Estimated by a model fitted to DFT

- film of trigonal Zr$_{5}$Te$_{6}$(11-20) on α-V$_{2}$C(110): ML-estimated r²SCAN+rVV10 work of separation per unit area 2.99 J/m²
- Im-3m Nb(100) on Pnnm In4Se3(010): ML-estimated r²SCAN+rVV10 (remark: this method failed a lab check: work of separation) work of separation per unit area 2.04 J/m²
- Pm-3m NbIr3(100) on Pm-3m CuAu3(110): ML-estimated r²SCAN+rVV10 work of separation per unit area 3.7 J/m²
- film of rhombohedral La$_{4}$Ti$_{3}$O$_{12}$(0001) on orthorhombic BaCu$_{2}$Se$_{2}$(001): ML-estimated r²SCAN+rVV10 work of separation per unit area 0.9 J/m²
- film of tetragonal Nb$_{4}$N$_{5}$(100) on tetragonal TaTe$_{4}$(100): ML-estimated r²SCAN+rVV10 work of separation per unit area 0.95 J/m²
- film of hexagonal CuS(0001) on bcc K(100): ML-estimated r²SCAN+rVV10 work of separation per unit area 1.53 J/m²
- film of hexagonal TaSi$_{2}$(0001) on L12 CuAu$_{3}$(111): ML-estimated r²SCAN+rVV10 work of separation per unit area 3.02 J/m²
- film of hexagonal CaAgAs(10-10) on tetragonal AgYTe$_{2}$(001): ML-estimated r²SCAN+rVV10 work of separation per unit area 1.07 J/m²
- I4/mmm Gd2BiO2(103) on Cmcm Sr2Ta2O7(010): ML-estimated r²SCAN+rVV10 (remark: this method failed a lab check: work of separation) work of separation per unit area 0.89 J/m²
- film of hexagonal ZrNi$_{3}$(0001) on trigonal Sc$_{2}$C(0001): ML-estimated r²SCAN+rVV10 work of separation per unit area 3.35 J/m²
- Fd-3m PrPt2(110) on Fm-3m K2SiF6(110): ML-estimated r²SCAN+rVV10 (remark: this method failed a lab check: work of separation) work of separation per unit area 0.77 J/m²
- film of C15 YPt$_{2}$(100) on orthorhombic MgGeN$_{2}$(010): ML-estimated r²SCAN+rVV10 (remark: this method failed a lab check: work of separation) work of separation per unit area 2.65 J/m²
- film of orthorhombic YF$_{3}$(010) on rhombohedral KHoS$_{2}$(10-14): ML-estimated r²SCAN+rVV10 work of separation per unit area 0.45 J/m²
- film of orthorhombic ZrSi(010) on orthorhombic NiSi(111): ML-estimated r²SCAN+rVV10 work of separation per unit area 3.01 J/m²
- I4/mcm Zr2Ni(211) on Pmn21 Cu2ZnSiS4(010): ML-estimated r²SCAN+rVV10 (remark: this method failed a lab check: work of separation) work of separation per unit area 2 J/m²
- Pmmn Cu3Ge(100) on Fm-3m Ir(111): ML-estimated r²SCAN+rVV10 work of separation per unit area 4.5 J/m²